Surrogate-model predictions

{"compound": "β-Si3N4", "system": "complex of a vacant Si site and one Te atom in place of a host N atom at nearest-neighbour separation", "method": "ML-estimated HSE06", "remark": "shallow levels aren't counted", "energy of the +2/+1 transition above the valence band top [eV]": 1.07}
{"compound": "wurtzite ZnO", "system": "Lu_Zn-Sn_Zn complex", "method": "surrogate HSE06", "remark": "shallow levels aren't counted", "+2/+1 charge-state transition energy above the VBM [eV]": 2.03}
{"compound": "c-In2O3", "system": "Be_In substitution next to a vacancy on the oxygen site", "method": "ML-HSE06", "remark": "shallow levels aren't counted", "energy of the +2/+1 transition above the valence band top [eV]": 0.52}
{"compound": "wurtzite GaN", "system": "As on Ga's site next to Fe on Ga's site", "method": "ML-HSE06", "remark": "shallow levels aren't counted", "transition level for 0/-1 relative to the VBM [eV]": 2.91}
{"compound": "quartz (SiO2)", "space_group": "P3221", "system": "interstitial carbon beside a vacancy on the silicon site", "method": "ML-HSE06", "remark": "shallow levels aren't counted", "0/-1 charge-state transition energy above the VBM [eV]": 4.51}
{"compound": "baddeleyite-type HfO2", "system": "P_Hf-Ta_Hf complex", "method": "ML-HSE06", "remark": "shallow levels aren't counted", "transition level above valence band (-2/-3) [eV]": 5.12}
{"compound": "2H-MoS2", "system": "interstitial Cl next to interstitial H", "method": "ML-predicted HSE06", "remark": "shallow levels aren't counted", "+2/0 ionization level above the VBM [eV]": 0.27}
{"compound": "diamond cubic Si", "space_group": "Fd-3m", "system": "N on Si's site next to interstitial Si", "method": "ML-estimated HSE06", "remark": "shallow levels aren't counted", "location of ε(+1/-1) above the valence band edge [eV]": 0.66}